Estimates, from a fitted model

Columns: ML-estimated thermal conductivity [W/(cm K)]; ML-estimated microhardness [GPa]; ML-estimated ΔH_f [eV/atom]; ML-estimated melting point [kelvin]; ML-estimated linear thermal expansion coefficient [ppm/K]
Se$_{0.97}$Te$_{0.03}$ = 0.011 0.60 0.02 501 31.2
Li$_{2}$Se$_{2}$O$_{7}$ = 0.023 2.19 -1.27 638 25.0
W$_{0.98}$Lu$_{0.02}$B = 0.40 31.0 -0.39 2969 6.0
NaCo0.82Cu0.18As (Ibam) = 0.033 3.59 -0.39 1099 23.2
cubic Zn$_{0.8}$Sr$_{0.2}$Cl$_{2}$ (Fm$\bar{3}$m) = 0.008 0.87 -1.71 722 22.1
Sr$_{2}$Mg$_{2}$Fe$_{12}$O$_{22}$ = 0.048 7.6 -2.04 1642 8.9
CaBiSeO = 0.034 1.93 -1.72 1302 17.9
rhombohedral GaSnO$_{3}$ (R$\bar{3}$) = 0.10 8.7 -1.92 1452 6.7
Zr0.35Ti0.65CoSb (F-43m) = 0.14 7.6 -0.70 1754 8.8
KZr$_{2}$As$_{3}$O$_{12}$ = 0.035 5.1 -2.36 1650 6.2
As$_{2}$N = 0.09 3.20 0.15 823 17.6
Sb$_{1.84}$Cr$_{0.16}$Te$_{3}$ = 0.010 0.72 -0.14 837 16.8
Cu3NbS3.81Se0.19 (P-43m) = 0.036 3.38 -0.71 1391 11.4
B2Ag = 0.54 13.8 0.17 1545 9.3
MgSnAs$_{2}$ = 0.056 3.63 -0.37 1051 4.8
NaNd$_{4}$GaO$_{8}$ = 0.017 8.1 -3.28 1928 11.8
ZnPdO3 = 0.070 8.9 -1.00 1312 8.8
Ga$_{2}$O$_{6}$SiSr = 0.029 10.4 -2.81 1782 7.7
LiMnBa$_{3}$N$_{3}$O = 0.015 4.11 -1.27 1332 15.2
GeCd$_{2}$Se$_{4}$ = 0.013 1.93 -0.56 1126 9.0
ClS$_{4}$Ti$_{3}$ = 0.023 3.07 -1.63 1543 17.1
NdNiSb = 0.061 4.00 -0.96 1587 13.5
Cd$_{0.96}$Be$_{0.04}$Te = 0.028 0.78 -0.49 1251 5.7
Cd0.12Zn0.88Te = 0.041 1.16 -0.59 1404 8.2
Sr2Sm0.1Ho0.9NbO6 = 0.021 7.5 -3.42 2635 8.5
rhombohedral CrGeRh$_{3}$ (R$\bar{3}$) = 0.042 5.8 -0.38 1532 10.6
Zn$_{0.91}$Mg$_{0.09}$S = 0.070 2.24 -1.10 1744 7.1
NaPr$_{2}$Al$_{2}$FeAs$_{5}$ = 0.016 4.25 -0.89 1397 13.1
PdCl = 0.057 1.11 -0.47 723 24.6
Tm2Co12P7 = 0.033 9.3 -0.79 1624 11.7
Cs$_{3}$BAs$_{2}$ = 0.009 1.13 -0.47 846 30.3
K$_{2}$Ag$_{4}$O$_{3}$ = 0.012 1.75 -0.66 984 21.2